BaV4O6 (P4/mmm)
functional: ML-r2SCAN
electrical resistivity at 300 K: 42.9 micro-ohm cm

Sc$_8$SbAs$_5$Se$_2$ (P$\bar{3}$m1, no. 164)
functional: ML-r2SCAN
electrical resistivity at 300 K: 27.1 micro-ohm cm

Ca$_5$In$_4$Ge (P4/mmm, no. 123)
functional: ML-PBEsol
electrical resistivity at 300 K: 19.6 micro-ohm cm

Ca$_3$Eu$_6$Hf$_3$Sb$_8$ (R$\bar{3}$m, no. 166)
functional: ML-r2SCAN
electrical resistivity at 300 K: 80 micro-ohm cm

Nd$_5$AsS$_4$ (I4/mmm, no. 139)
functional: ML-r2SCAN
electrical resistivity at 300 K: 23.1 micro-ohm cm

AgLu$_2$O$_3$ (Cmmm, no. 65)
functional: ML-r2SCAN
electrical resistivity at 300 K: 20.6 micro-ohm cm

MoNiRu (P4/mmm, no. 123)
functional: ML-PBEsol
electrical resistivity at 300 K: 14.5 micro-ohm cm

V2PS (P4/mmm)
functional: ML-r2SCAN
electrical resistivity at 300 K: 41.4 micro-ohm cm

ScHg2In2 (Ibam, #72)
functional: ML-PBEsol with spin–orbit coupling
electrical resistivity at 300 K: 37.2 micro-ohm cm

Hf$_4$Si$_3$AsTe$_4$ (P$\bar{4}$m2, no. 115)
functional: ML-PBEsol
electrical resistivity at 300 K: 15.3 micro-ohm cm

Ca$_2$Cu$_3$Zn$_8$Ag$_6$ (R$\bar{3}$m, no. 166)
functional: ML-r2SCAN
electrical resistivity at 300 K: 13.8 micro-ohm cm

Pt$_4$Ag$_4$Ga (P$\bar{4}$2c, no. 112)
functional: ML-r2SCAN
electrical resistivity at 300 K: 6.5 micro-ohm cm

Mo$_3$Ge (Cmcm, no. 63)
functional: ML-r2SCAN
electrical resistivity at 300 K: 30.7 micro-ohm cm

MnTaAlB$_6$ (P6mm, no. 183)
functional: ML-r2SCAN
electrical resistivity at 300 K: 20.7 micro-ohm cm

FePdP$_6$ (C2/m, no. 12)
functional: ML-r2SCAN
electrical resistivity at 300 K: 73 micro-ohm cm

Y$_2$FeP (P2$_1$/m, no. 11)
functional: ML-r2SCAN
electrical resistivity at 300 K: 113 micro-ohm cm